## YSc₂AsS₂ (F-43m)
ML-DFT-r2SCAN results
plasma frequency: 4.6 eV

## LuScCu (I4₁22)
ML-DFT-r2SCAN results
estimated band gap: 0.0 eV

## a-Se₀.₈₉Si₀.₀₇Ge₀.₀₄
ML-r2SCAN+D3 results
remark: a learned potential made the glass
formation energy: 0.0 eV/atom

## Ca₂Al₅Ga(041) slab (Pbam)
an ML model of the study of adsorption in HSE06 (starting from r2SCAN's structures) results
adsorption energy of NH3 by HSE06: -0.7 eV

## HfZr5Zn4 (P4/mmm), (001) surface
ML-DFT-r2SCAN results
work function: 4.1 eV

## Sr(001) on LiF(110) (rock salt structure)
ML-r2SCAN+rVV10 results
remark: this method failed a lab check
work of separation: 0.4 J/m²

## CaCdTe2 (I-42d)
ML-r2SCAN+rVV10 results
bulk modulus: 32 GPa

## a-Te₀.₆₁Al₀.₂₆Y₀.₁₃Ox
ML-DFT-r2SCAN results
remark: a learned potential made the glass
estimated gap with tail states: 2.7 eV